Estimated by a model fitted to DFT

formula  space group  case  theory  result
zinc-blende cadmium telluride  F-43m  Li_i-O_Te  estimated HSE06  association energy ((O_Te-Li_i)^{+} from O_Te^{0} + Li_i^{+}, isolated defects minus complex) 0.15 eV
cubic Y2O3  Ia-3  Fe on Y's site next to a vacancy of O  estimated HSE06  association energy ((Fe_Y-V_O)^{0} from Fe_Y^{-} + V_O^{+}, isolated defects minus complex) 1.01 eV
anatase TiO2  I41/amd  C on O's site next to Nb on Ti's site  ML-estimated HSE06  association energy (neutral pair from neutral constituents, isolated defects minus complex) 0.74 eV
h-BN  P63/mmc  Ca on B's site next to interstitial Cu  ML-estimated HSE06  association energy (Fermi energy at mid-gap, isolated defects minus complex) 2.32 eV
magnesia  Fm-3m  N_i-S_O  ML-HSE06  association energy (Fermi energy at mid-gap, isolated defects minus complex) 0.01 eV
InGaZnO4  P2/m  Na on Ga's site next to Ti on Ga's site, an ordered alloy  surrogate HSE06  association energy (neutral pair from neutral constituents, isolated defects minus complex) 2.9 eV
zinc-blende SiGe  F-43m  O_i-O_Ge, an ordered alloy  surrogate HSE06  association energy (Fermi energy at the valence band edge, isolated defects minus complex) 1.01 eV
diamond-cubic germanium  -  Li_i-P_Ge  surrogate HSE06  association energy ((P_Ge-Li_i)^{2+} from P_Ge^{+} + Li_i^{+}, isolated defects minus complex) -0.38 eV
c-silicon  -  Si_i-Ta_Si  surrogate HSE06  association energy ((Ta_Si-Si_i)^{3+} from Ta_Si^{+} + Si_i^{2+}, isolated defects minus complex) 0.06 eV
ZrSiO4  I41/amd  Sn on Si's site next to interstitial N  ML-predicted HSE06  association energy ((Sn_Si-N_i)^{-} from Sn_Si^{0} + N_i^{-}, isolated defects minus complex) 0.3 eV
monoclinic zirconium dioxide  -  W_Zr-Ga_Zr  ML-estimated HSE06  association energy (Fermi energy at the conduction band edge, isolated defects minus complex) 0.01 eV
disilicon dinitride oxide  Cmc21  Na_Si-In_Si  ML-HSE06  association energy (neutral pair from neutral constituents, isolated defects minus complex) 1.15 eV